Properties predicted by machine learning for real and hypothetical materials.

Re(0001)/ZnF<sub>2</sub>(100) (rutile structure) / ML-r2SCAN+rVV10 with HSE06 band edges / electron barrier height 1.96 eV
Tl(0001)/MgF<sub>2</sub>(100) (rutile structure) / ML-r2SCAN+rVV10 with HSE06 band edges / electron barrier height 1.61 eV
Na(110)/ZrO<sub>2</sub>(101) (tetragonal zirconia structure) / ML-r2SCAN+rVV10 with HSE06 band edges / electron barrier height 0.57 eV
Re(0001) on C(001) (diamond structure) / ML-r2SCAN+rVV10 with HSE06 band edges / electron barrier height 4.37 eV
Sn(100)/GeO<sub>2</sub>(110) (rutile structure) / ML-r2SCAN+rVV10 with HSE06 band edges / electron barrier height 0.53 eV
Ag(111)/SiC(11−20) (4H structure) / ML-r2SCAN+rVV10 with HSE06 band edges / electron barrier height 1.53 eV
Sb(0001)/MgGa<sub>2</sub>O<sub>4</sub>(001) (spinel structure) / ML-r2SCAN+rVV10 with HSE06 band edges / electron barrier height 1.91 eV
Pt3Sn(111) on K-ended KMgF3(001) (cubic perovskite structure) / ML-r2SCAN+rVV10 with HSE06 band edges / electron barrier height 5.56 eV